These calculated values have been blurred a little, so none is exact.

For a system consisting of the crystalline Os/HfO2 interface, with 4.5 O/nm² at the interface (remark: a learned potential made the glass), the approximate DFT-r2SCAN unrelaxed work of adhesion is 1.63 J m-2.
As for the 1L-PtS2/Nb (110) interface (remark: the sheet didn't stay whole), the rigid work of separation with approximate r2SCAN+rVV10 comes out at about 5.7 J m-2.
When monolayer α-In2Se3 (tetrahedral In down) on Au(110) is treated with approximate r2SCAN+rVV10, the rigid work of separation is about 0.55 J m-2.
Approximate DFT-r2SCAN predicts the unrelaxed work of adhesion for the crystalline Ni3Ru/Al2O3 interface, with 4.5 O/nm² at the interface (remark: a learned potential made the glass) to be about 1.40 J m-2.
Result for the 1L-ZrSe3/VN (100) interface (remark: the sheet didn't stay whole), approximate r2SCAN+rVV10 level, rigid work of separation: about 1.07 J m-2.
Approximate DFT-r2SCAN unrelaxed work of adhesion for the largely disordered AlZr/Al2O3 interface, with 4.5 O/nm² at the interface (remark: a learned potential made the glass): about 2.62 J m-2.
